- glassy Al0.88Ti0.12O1.56: ML-r2SCAN+rVV10 (remark: a learned potential made the glass) mean bond length 1.83 Å
- trigonal SrZnSn4 [P-31c, trigonal]: ML-r2SCAN absorption of a small sphere in water (700 to 1350 nm) 3.1 μm²/μm³